Q: What does ML-r2SCAN+rVV10 with HSE06 band edges give for Pmc21 AlGaN2(110) [wurtzite (10-10)] on R-3c Ga2O3(0001)?
A: The valence offset (film less substrate) is 1.42 eV.

Task: estimate the ML-r2SCAN+rVV10 with HSE06 band edges result for GaAs(111)B covered by MgV2O6(001), lattice match 2.
Answer: valence offset (film less substrate) -3.32 eV